Output of a DFT surrogate for known or invented materials

At the ML-r²SCAN level, dilute-limit In incorporation in Mo shows a heat of solution from its element of 0.84 eV. According to ML-HSE, Ca3Sb4Se2O15 (#75) has an electronic permittivity of 3.65. At the ML-r2SCAN+rVV10 level, a stack of two LaBi(OH)2 monolayers (remark: this method failed a lab check) shows a work of separation of 0.441 J/m². According to ML-r²SCAN, In3Ca2N2 (P4/mmm) has a bulk modulus of 71 GPa. According to ML-r²SCAN, a neutral mercury vacancy in HfSiHg8O8 (#5) (Hg-rich) has a formation energy of 1.25 eV. According to ML-HSE, Sc2Ga4O9 (#165) has an estimated band gap of 5.46 eV. At the ML-r²SCAN level, Co2TiPd(111) (#225) shows a surface energy of 2.24 J/m2. According to ML-r2SCAN+U, CeAl2AmO6 (#44) has a bulk modulus of 204 GPa. According to ML-HSE, a samarium substitutional on cadmium in Ag2CdSiTe4 (#121) (remark: further charges may be stable; 4f levels left out) has a transition level above valence band (+1/0) of 1.10 eV. At the ML-r2SCAN with HSE06 band edges level, YZn12 on ZnO(0001) (remark: this method failed a lab check) shows an electron barrier of -0.54 eV. According to ML-r²SCAN, the (100) surface of Be2Ti5N8 (P21/m) has an ionization energy of 5.24 eV. According to ML-r²SCAN, amorphous Mg65Si35 oxynitride with 22% N (remark: a learned potential made the glass) has an estimated gap with tail states of 3.11 eV. According to ML-r²SCAN, an Au3In/AlGaSb2 (110) stack has an interface energy of 0.24 J/m². According to ML-r²SCAN, Ba2Ge3O8 (#12) has a mean linear thermal expansion at 300 K of 9.5 ppm/K. According to ML-r²SCAN, GaTi4VO12 (#12) has an estimated band gap of 2.00 eV. At the ML-r2SCAN+U level, Hf4GePtO12 (#20) shows a mean electron effective mass of 2.35 m_e.